Estimated by a model fitted to DFT

| compound | method | remark | interfacial work of separation [J/m²] |
|---|---|---|---|
| Pt (111)/orthorhombic perovskite-type LaInO3 (010) stack | ML-predicted r2SCAN+rVV10 | this method failed a lab check: a work of adhesion's change between two substrates | 1.99 |
| Pmmn Ag3Sn(100) on P63/mmc Pt2Si3(0001) | ML-predicted r2SCAN+rVV10 | - | 1.9 |
| hexagonal Os (0001) with a hexagonal YSi2 (10-10) overlayer | ML-predicted r2SCAN+rVV10 | - | 3.9 |
| Ta (110)/TiO2 (001) (brookite type) stack | ML-predicted r2SCAN+rVV10 | this method failed a lab check: a work of adhesion's change between two substrates | 2.64 |
| hexagonal Ti3SiC2 (0001) with a cubic HfRu (111) overlayer | ML-predicted r2SCAN+rVV10 | - | 4.88 |
| Cmcm CsCuO(110) on R-3c TeO3(10-11) | ML-predicted r2SCAN+rVV10 | - | 0.98 |
| cubic Ir (110) with a tetragonal Pt2Si (112) overlayer | ML-predicted r2SCAN+rVV10 | - | 3.91 |
| orthorhombic KAuO2 (010) with an orthorhombic BiCuS2 (001) overlayer | ML-predicted r2SCAN+rVV10 | - | 0.3 |
| orthorhombic Co2Si (101) with a hexagonal LiPd (10-11) overlayer | ML-predicted r2SCAN+rVV10 | - | 3.06 |
| cubic TlCl (110) with an orthorhombic HfSi2 (010) overlayer | ML-predicted r2SCAN+rVV10 | this method failed a lab check: work of separation | 1.25 |
| tetragonal CaMoO4 (112) with a cubic CaF2 (111) overlayer | ML-predicted r2SCAN+rVV10 | - | 0.72 |
| rhombohedral AgScO2 (01-12) with a tetragonal SrGa4 (112) overlayer | ML-predicted r2SCAN+rVV10 | this method failed a lab check: work of separation | 1.1 |